# ML estimates for real and hypothetical materials (not first-principles results)

Q: What does ML-r2SCAN+rVV10 give for non-crystalline hafnium tantalum zirconium oxide (Hf0.66Ta0.22Zr0.12O2.11) (remark: a learned potential made the glass)?
A: The Young's modulus is 138 GPa.

Q: What does ML-r2SCAN+rVV10 give for non-crystalline (Sn0.69Ge0.31)O2 (remark: a learned potential made the glass)?
A: The Young's modulus is 105 GPa.

Task: estimate the ML-r2SCAN+rVV10 result for non-crystalline silicon barium oxide (Si0.55Ba0.45O1.55) (remark: a learned potential made the glass).
Answer: Young's modulus 53 GPa

Q: What does ML-r2SCAN+rVV10 give for non-crystalline Zr-Ta-Hf-O (cation ratio Zr:Ta:Hf = 76:21:3) (remark: a learned potential made the glass)?
A: The Young's modulus is 131 GPa.